Estimated by a model fitted to DFT

surrogate HSE06 hybrid DFT predicts that the (Ag_C + O_C) complex in C (Fd-3m) (remark: shallow levels aren't counted) has a (2−/−) thermodynamic transition level above the valence band edge of 3.64 eV.
surrogate HSE06 hybrid DFT predicts that the (B_Si + Hf_Si) complex in sinoite (Si2N2O) has an E_b for B_Si^+ + Hf_Si^0 → (B_Si–Hf_Si)^+ (> 0 is attractive) of 0.6 eV.
surrogate r2SCAN meta-GGA gives S migration by the interstitial mechanism in ZrSiO4 (I41/amd) (zircon-type, charge +2) a migration barrier of 1.4 eV.
ML-predicted HSE06 hybrid DFT predicts that the (As_O + Be_Hf) complex in baddeleyite-type HfO2 has an E_b for As_O^5+ + Be_Hf^0 → (As_O–Be_Hf)^5+ (> 0 is attractive) of 5.27 eV.
ML-HSE06 hybrid DFT predicts that the (Li_Sc + N_O) complex in cubic Sc2O3 (remark: shallow levels aren't counted) has a (3+/4+) thermodynamic transition level above the valence band edge of 0.53 eV.
ML-predicted r2SCAN meta-GGA predicts that Ta migration by the interstitial mechanism in ZnTe (F-43m) (zinc-blende, charge 0) has a migration barrier of 1.41 eV.
surrogate r2SCAN meta-GGA gives vacancy-assisted diffusion of substitutional arsenic on tungsten sites in bcc W a migration barrier of 2.12 eV.
estimated HSE06 hybrid DFT predicts that the (Be_Zn + Mo_Zn) complex in cubic ZnSe (remark: shallow levels aren't counted) has a (0/+) thermodynamic transition level below the conduction band edge of 1.1 eV.
surrogate HSE06 hybrid DFT gives the (N_O + Nb_In) complex in bixbyite In2O3 (Ia-3) an E_b for neutral defects (> 0 is attractive) of 2.02 eV.
estimated HSE06 hybrid DFT predicts that the (Cl_O + Cl_i) complex in cubic Y2O3 has an E_b for Cl_O^+ + Cl_i^- → (Cl_O–Cl_i)^0 (> 0 is attractive) of 0.87 eV.
ML-predicted HSE06 hybrid DFT predicts that the (Mg_Zr + N_i) complex in monoclinic ZrO2 (remark: shallow levels aren't counted) has a (0/+) thermodynamic transition level below the conduction band edge of 3.55 eV.
ML-estimated HSE06 hybrid DFT predicts that the (Li_Zr + F_i) complex in HfZrO4 (Pc) (ordered arrangement of the alloy atoms) has an E_b for E_F at the CBM (> 0 is attractive) of 0.17 eV.
ML-predicted HSE06 hybrid DFT predicts that S migration by the vacancy mechanism in AlN (P63mc) (wurtzite, on N's site, paired with a vacancy of N, charge +4) has a migration barrier of 3.13 eV.
ML-predicted HSE06 hybrid DFT gives the (Sc_Al + Cr_i) complex in θ-Al2O3 (C2/m) (remark: shallow levels aren't counted) a (2+/3+) thermodynamic transition level above the valence band edge of 0.94 eV.
ML-HSE06 hybrid DFT gives Sb migration by the interstitial mechanism in TiO2 (I41/amd) (anatase, charge +1) a migration barrier of 1.11 eV.
ML-predicted r2SCAN meta-GGA gives interstitial arsenic diffusion in 4H-SiC (neutral charge state) a migration barrier of 1.67 eV.
ML-estimated HSE06 hybrid DFT predicts that the (Ga_Si + Zn_Si) complex in low quartz (SiO2) (remark: shallow levels aren't counted) has a (2−/−) thermodynamic transition level below the conduction band edge of 4.9 eV.
estimated HSE06 hybrid DFT predicts that the complex formed by silicon replacing boron and interstitial vanadium in h-BN has an E_b for Si_B^+ + vanadium_i^+ → (Si_B–vanadium_i)^2+ (> 0 is attractive) of -0.27 eV.
ML-predicted r2SCAN meta-GGA gives As migration by the interstitial mechanism in GaN (P63mc) (wurtzite, charge +1) a migration barrier of 1.01 eV.
ML-estimated HSE06 hybrid DFT predicts that the (F_O + Li_i) complex in rutile SnO2 (P42/mnm) has an E_b for neutral defects (> 0 is attractive) of -0.34 eV.
ML-HSE06 hybrid DFT predicts that Fe on Ce's site next to Ge on Ce's site in ceria (CeO2) (Fm-3m) (remark: shallow levels aren't counted) has a (−/0) thermodynamic transition level above the valence band edge of 1.67 eV.
ML-estimated HSE06 hybrid DFT gives the (As_Ge + Zr_Ge) complex in α-quartz GeO2 (P3121) (remark: shallow levels aren't counted) a (−/+) thermodynamic transition level above the valence band edge of 4.26 eV.
ML-HSE06 hybrid DFT gives Sb on Si's site next to Sc on Si's site in beta-Si3N4 (P63/m) (remark: shallow levels aren't counted) a (0/+) thermodynamic transition level above the valence band edge of 0.15 eV.
surrogate HSE06 hybrid DFT predicts that the (Ti_Mg + Ni_i) complex in MgO (Fm-3m) (remark: shallow levels aren't counted) has a (−/0) thermodynamic transition level above the valence band edge of 6.44 eV.
estimated HSE06 hybrid DFT gives the (Fe_i + H_i) complex in diamond cubic Si (Fd-3m) (remark: shallow levels aren't counted) a (0/+) thermodynamic transition level above the valence band edge of 0.05 eV.
surrogate r2SCAN meta-GGA gives vacancy-assisted diffusion of substitutional tungsten on germanium sites in diamond-cubic Ge (1+ charge state) a migration barrier of 1.66 eV.
ML-predicted HSE06 hybrid DFT predicts that the (Al_Cu + Cl_O) complex in Cu2O (Pn-3m) has an E_b for E_F at the VBM (> 0 is attractive) of -1.58 eV.
ML-HSE06 hybrid DFT predicts that the (C_P + Li_In) complex in cubic InP (F-43m) (remark: shallow levels aren't counted) has a (2−/−) thermodynamic transition level above the valence band edge of 0.57 eV.
ML-HSE06 hybrid DFT gives the (I_O + Y_Hf) complex in zircon-type HfSiO4 an E_b for neutral defects (> 0 is attractive) of 6.33 eV.
ML-HSE06 hybrid DFT predicts that the (F_O + Zn_i) complex in B4 ZnO has an E_b for F_O^+ + Zn_i^2+ → (F_O–Zn_i)^3+ (> 0 is attractive) of -1.17 eV.
estimated HSE06 hybrid DFT gives the (Cu_W + H_i) complex in 2H-WS2 (remark: shallow levels aren't counted) a (−/0) thermodynamic transition level above the valence band edge of 0.25 eV.
ML-estimated HSE06 hybrid DFT predicts that the (Si_Mo + Ta_Mo) complex in molybdenite (MoS2) (P63/mmc) has an E_b for E_F at the CBM (> 0 is attractive) of -0.85 eV.